Machine-learning estimates, not calculations

Calculations on Cd incorporated on the Hf sublattice next to S incorporated on the O sublattice (Cd_Hf–S_O) in baddeleyite-type HfO2 with ML-HSE06 (remark: shallow levels aren't counted) yield a transition level above valence band (+2/0) of 2.21 eV.
With ML-predicted r2SCAN, we obtain for Na migration by the vacancy mechanism in SiC (P63mc) (4H, on C's site, paired with a vacancy of C, charge +1) a migration barrier of 4.36 eV.